NaTlBaO3 (Cc) by ML-r²SCAN => cohesive energy E_c 4.0 eV/atom
Cu2Cd3 (P-3m1) by ML-r²SCAN+rVV10 => cohesive energy E_c 2.4 eV/atom
Sc2Zn (Pnma) by ML-r²SCAN => cohesive energy E_c 3.5 eV/atom
Mg12Cu5Ni5Pt10 (P-42m) by ML-r²SCAN => cohesive energy E_c 4.2 eV/atom
K5Na3Ca2Hg3Bi5 (P21) by ML-r²SCAN+rVV10 => cohesive energy E_c 2.1 eV/atom
LuN2 (I41/amd) by ML-r²SCAN => cohesive energy E_c 5.6 eV/atom
Sr2CaSnTe4 (P2/m) by ML-r²SCAN+rVV10 => cohesive energy E_c 4.0 eV/atom
LuZrN2 (R-3m) by ML-r²SCAN => cohesive energy E_c 7.0 eV/atom
Pd3TaSe4 (P-43m) by ML-r²SCAN+rVV10 => cohesive energy E_c 4.5 eV/atom
Ce2ZrO6 (P21/m) by ML-r²SCAN => cohesive energy E_c 7.2 eV/atom
Pt3YO8 (R-3m) by ML-r²SCAN+rVV10 => cohesive energy E_c 5.0 eV/atom
AlIn6GaCu2Si2 (P-4m2) by ML-r²SCAN => cohesive energy E_c 3.1 eV/atom
Ti3Fe4Ni8Mo (P4/mmm) by ML-r²SCAN => cohesive energy E_c 5.0 eV/atom
Na2HfGeO5 (R-3m) by ML-r²SCAN+rVV10 => cohesive energy E_c 5.6 eV/atom
WGaB4 (P-6m2) by ML-r²SCAN => cohesive energy E_c 6.0 eV/atom
Pb6UO12 (R3) by ML-r²SCAN => cohesive energy E_c 4.5 eV/atom
MgCu2Al5 (I4/mmm) by ML-r²SCAN => cohesive energy E_c 3.5 eV/atom
Ba5Au2S8 (I4/mmm) by ML-r²SCAN+rVV10 => cohesive energy E_c 4.6 eV/atom
CuMnTeS (R3m) by ML-r²SCAN => cohesive energy E_c 3.6 eV/atom
La2Cd2SbPO2 (P4mm) by ML-r²SCAN => cohesive energy E_c 4.7 eV/atom
CsRbLi2InPbS6 (P-1) by ML-r²SCAN+rVV10 => cohesive energy E_c 3.4 eV/atom
YAgRh4Al2 (P4/mmm) by ML-r²SCAN => cohesive energy E_c 5.2 eV/atom
FeSn2Sb (C2/m) by ML-r²SCAN+rVV10 => cohesive energy E_c 3.6 eV/atom
Na2Ti10SiIr2O14 (Amm2) by ML-r²SCAN+rVV10 => cohesive energy E_c 6.6 eV/atom
ScCuCdS3 (P21/m) by ML-r²SCAN => cohesive energy E_c 4.2 eV/atom
YbPt2Si2 (I4/mmm) by ML-r²SCAN => cohesive energy E_c 5.6 eV/atom
Cs3RbAu2Bi2 (Pm) by ML-r²SCAN+rVV10 => cohesive energy E_c 2.5 eV/atom
La4SbO4F (Cmmm) by ML-r²SCAN => cohesive energy E_c 6.5 eV/atom
Ta15Fe6Si2Ni9C3 (Fd-3m) by ML-r²SCAN => cohesive energy E_c 6.8 eV/atom
Sr2MgAl4Ge3 (P-4m2) by ML-r²SCAN => cohesive energy E_c 3.4 eV/atom
Ac4SbSi2O8F (P21/m) by ML-r²SCAN => cohesive energy E_c 6.5 eV/atom
Ti3ON3 (I-43m) by ML-r²SCAN => cohesive energy E_c 6.5 eV/atom